| Compound | Space group | Functional | Longitudinal sound speed [km/s] |
|---|---|---|---|
| Cd4MnSe5 | R3m | ML-r²SCAN+rVV10 | 3.7 |
| Ti4AlCO2 | P63/mmc | ML-r²SCAN | 8.7 |
| Nb2Pt3Ga | P63/mmc | ML-r²SCAN | 5.0 |
| Ba2GaGeO6 | Fm-3m | ML-r²SCAN | 6.1 |